Surrogate-model predictions

With surrogate r2SCAN, we obtain for Ga_i^+1 in α-quartz SiO2 a hopping barrier for long-range diffusion of 0.37 eV.
With ML-HSE06, we obtain for the Al_Ga-O_i complex in zinc-blende GaAs an energy released by the reaction Al_Ga(0) + O_i(0) → Al_Ga–O_i(0) of 0.31 eV.
With surrogate HSE06, we obtain for a complex of Ga replacing a Ge atom and a Fe_i interstitial in rutile GeO2 (remark: shallow levels aren't counted) a location of ε(+2/+1) above the valence band edge of 1.27 eV.
Calculations on the Y_Al-O_i pair in wurtzite AlN with ML-estimated HSE06 yield an equilibrium binding energy at mid-gap of 0.57 eV.
With ML-estimated HSE06, we obtain for Mo substituting for Hf beside a Mg_Hf substitution in HfO2 (Pca21) (remark: shallow levels aren't counted) a thermodynamic -2/-3 level above the valence band of 4.85 eV.
Calculations on one Be atom in place of a host Cd atom and one As atom in place of a host Te atom on neighbouring sites in zinc-blende CdTe (F-43m) with ML-estimated HSE06 yield a E_B (neutral) of 0.06 eV.
With surrogate HSE06, we obtain for Ta on the Mo sublattice adjacent to Mg on the Mo sublattice in bulk 2H-MoS2 a binding energy of the complex formed via Mg_Mo(-3) + Ta_Mo(-1) → Mg_Mo–Ta_Mo(-4) of -1.3 eV.
Calculations on F on O's site next to La on Al's site in theta-Al2O3 with ML-HSE06 yield an energy gain upon F_O(+1) + La_Al(0) → F_O–La_Al(+1) of 0.55 eV.
Calculations on the Ta_Si substitutional defect and an empty N lattice site on neighbouring sites in β-Si3N4 (P63/m) with surrogate HSE06 (remark: shallow levels aren't counted) yield a transition level above valence band (-2/-3) of 5.39 eV.
With ML-predicted HSE06, we obtain for Li substituting for Hf and one Al atom in place of a host Hf atom side by side in HfZrO4 (Pc) (an ordered alloy) a binding energy evaluated at mid-gap of -0.04 eV.
With ML-predicted HSE06, we obtain for the Cu_i defect in the first coordination shell of a single N atom replacing C in 4H-SiC a complex binding energy, N_C(+1) + Cu_i(-1) → N_C–Cu_i(0) of 1.1 eV.
Calculations on the 1NN complex of a single Zn atom replacing Zr with one Be atom in an interstitial position in monoclinic ZrO2 (P21/c) with ML-HSE06 yield a complex binding energy with E_F at the conduction band's bottom of 0.59 eV.